Estimated by a model fitted to DFT

ML-predicted r2SCAN+rVV10 predicts that Ti3AlC(100) covered by TiN(100) has a work of separation (WoS) of 4.4 J/m^2. ML-predicted r2SCAN+rVV10 predicts that WN(10-10) covered by CuAl(11-2) has a work of separation (WoS) of 1.69 J/m^2.